Estimates, from a fitted model

Columns: ML-estimated high-frequency dielectric constant; ML-estimated formation enthalpy [eV/atom]; ML-estimated band gap [eV]; ML-estimated melting point [K]
Ca0.8Mn0.2F2 | 2.11 -3.97 7.98 1400
BaBiGaO4 | 3.91 -2.19 3.29 1400
AsO6RbW (Fd-3m) | 3.46 -1.99 3.54 1300
As4Cd5K2 | 11.3 -0.37 0.48 1100
As2Cd2Mg | 13.7 -0.38 0.64 1200
In0.9Sb0.1I (Pm-3m) | 8.0 -0.51 1.62 630
EuLaO5Re | 5.9 -2.99 1.06 2000
CF3Zn | 2.28 -2.00 6.04 790
F4Nb | 2.71 -3.06 2.85 790
Nd0.06La0.94Fe4P12 | 21.3 -0.59 0.20 1600
OSr2Te | 4.68 -2.50 3.19 1900
NbP2O8 | 3.04 -2.56 4.30 1100
CuS2Zn | 7.7 -0.62 1.50 1300
Hf0.9Y0.1O1.9 | 4.39 -3.87 5.79 2500
Cl2HgMn2O2 | 4.06 -1.51 2.78 1100
NbO8W2 | 4.11 -2.38 3.17 1600
Pb2.8Fe0.2O4 | 6.1 -1.12 1.99 1000
Br7Ca2Y | 3.12 -2.28 5.51 960
La2O7OsPd2 | 6.6 -2.17 0.70 1800
Gd2O6PtSr | 4.88 -2.79 2.51 2200
Br7EuKSn2 | 4.34 -1.47 2.60 660
Hf0.95Y0.05O1.9 | 4.42 -3.90 5.91 2700
Sr0.75Zn2.25N2 | 6.6 -0.40 1.50 1500
Pb0.87Sn0.13Te | 34.4 -0.36 0.18 1100